Estimates, from a fitted model

Columns: ML-estimated fundamental gap [eV]; ML-estimated average volume per atom [Å³]
B₁₃C₀.₄N₁.₆ is 2.24 7.29
Ca₀.₆Ba₂.₄SiO is 0.69 29.0
Ga0.83Ti0.17Se3 is 1.58 26.1
Na₁.₂Y₀.₂Nb₀.₈Cl₆ is 2.91 27.0
TlCl₁.₈Br₁.₂ is 2.50 31.2
B₄.₅H₁₆C₂₅.₅S₆ is 3.19 11.97
Yb₀.₆₆Tm₀.₃₄CeS₃ is 1.29 23.2
GdAgAs₆Se₁₁ is 1.21 24.8